Output of a DFT surrogate for real and hypothetical materials (not simulated directly):

amorphous ZrO₂ with a Pb₃Ru overlayer | ML-r2SCAN meta-GGA (remark: a learned potential made the glass; this method failed a lab check) | effective gate work function φ_m,eff: 4.16 eV
crystalline Mo3PtN4 on amorphous Al2O3 | ML-r2SCAN meta-GGA (remark: a learned potential made the glass; this method failed a lab check) | effective gate work function φ_m,eff: 4.21 eV
ScW on amorphous ZrO2 with 4.5 O/nm² between them | ML-r2SCAN meta-GGA (remark: a learned potential made the glass; this method failed a lab check) | effective gate work function φ_m,eff: 3.52 eV
amorphous HfO₂ with a largely disordered LaW overlayer, with 2 interfacial O atoms per nm² | ML-r2SCAN meta-GGA (remark: a learned potential made the glass; this method failed a lab check) | effective gate work function φ_m,eff: 3.30 eV
amorphous HfSiO₄ with a Ni₃Zr overlayer | ML-r2SCAN meta-GGA (remark: a learned potential made the glass; this method failed a lab check) | effective gate work function φ_m,eff: 4.16 eV
amorphous HfSiO₄ with a Zn₃C overlayer | ML-r2SCAN meta-GGA (remark: a learned potential made the glass; this method failed a lab check) | effective gate work function φ_m,eff: 4.08 eV
amorphous HfO₂ with a crystalline Hf₃MoN₄ overlayer | ML-r2SCAN meta-GGA (remark: a learned potential made the glass; this method failed a lab check) | effective gate work function φ_m,eff: 3.70 eV
amorphous HfO₂ with a Pt₃Re overlayer | ML-r2SCAN meta-GGA (remark: a learned potential made the glass; this method failed a lab check) | effective gate work function φ_m,eff: 4.85 eV